Predictions of a model fitted to DFT for known or invented materials

Within ML-DFT-r2SCAN, Hf2Ir3Sc (space group Cmmm) is found to have a spin polarisation of the current of 15 %.